# Predictions of a model fitted to DFT for possibly hypothetical materials (not simulated directly)

[ML-r²SCAN with HSE06 band edges] MnSiO3 clinopyroxene, manganese vacancy (V_Mn) (remark: further charges may be stable): (−/0) CTL below the CBM = 3.28 eV
[ML-DD-RSH-CAM] Sr2Si [Pnma], interstitial Si (remark: further charges may be stable): (−/0) CTL below the CBM = 0.06 eV
[ML-DD-RSH-CAM] Na4Rh3VS8 [Pbcn], rhodium-on-sodium antisite (Rh_Na) (remark: further charges may be stable): (−/0) CTL below the CBM = 0.55 eV
[ML-r²SCAN with HSE06 band edges] Bi2ZnZrO6 [R3], nitrogen substituting for oxygen (N_O) (remark: further charges may be stable): (−/0) CTL below the CBM = 2.84 eV
[ML-HSE06] WSeS [P-6m2], S vacancy (remark: further charges may be stable): (−/0) CTL below the CBM = 0.18 eV
[ML-r²SCAN with HSE06 band edges] BaZnP2O7 [P-1], N on O's site (remark: further charges may be stable): (−/0) CTL below the CBM = 4.21 eV
[ML-HSE06] MgSiP2 [Pna2_1], antimony substituting for silicon (Sb_Si) (remark: further charges may be stable): (−/0) CTL below the CBM = 0.49 eV
[ML-HSE06] TiGeO4 [Cmmm], arsenic substituting for oxygen (As_O) (remark: further charges may be stable): (−/0) CTL below the CBM = 0.42 eV